Estimates from a network trained on simulations for materials that may not exist (not simulated directly).

Sr3Cu8Sn4 (P63mc, No. 186); ML-r2SCAN meta-GGA; bulk modulus: 69 GPa
PtSb2S4 (C2/m, No. 12), neutral S monovacancy, in the sulfur-rich limit; ML-r2SCAN+rVV10; formation enthalpy: 1.58 eV